Estimated by a model fitted to DFT

Calculations on P-6m2 NbN(10-10) on C2/m Ni3Sn4(001) with ML-estimated r²SCAN+rVV10 yield a work per unit area to separate the interface into two free surfaces of 1.83 J/m2.

With ML-estimated r²SCAN+rVV10, we obtain for a film of cubic Ni(100) on W(111) (Im-3m) a work per unit area to separate the interface into two free surfaces of 4.66 J/m2.